Approximate values from a learned model for materials that may not exist (not first-principles results):

ML-r2SCAN+U run on La₄MgMo₂O₁₂ in P1̄, triclinic finished: hole effective mass m_p* = 10.7 m_e
ML-DFT (r2SCAN) run on Tb3FeBiS7 in P63 finished: hole effective mass m_p* = 4.6 m_e